Estimated by a model fitted to DFT

Crystal, Symmetry, Case, Functional, Remark, Result
"hafnon, HfSiO4", -, complex of C at a Si site and a Mg_Hf substitution, ML-estimated HSE06, shallow levels aren't counted, transition level for 0/-1 relative to the VBM 1.25 eV
CaF2, Fm-3m, gallium in place of one fluorine atom paired with a lithium atom occupying a calcium site, ML-HSE06, -, binding energy (positive if they attract) (between neutral defects) 5.05 eV
β-Si3N4, -, Be_Si-P_Si pair, ML-estimated HSE06, -, energy released by the reaction Be_Si(-1) + P_Si(+1) → Be_Si–P_Si(0) 0.9 eV
cuprite Cu2O, -, "interstitially diffusing Mo, q = 0", ML-r2SCAN, -, hopping barrier for long-range diffusion 0.8 eV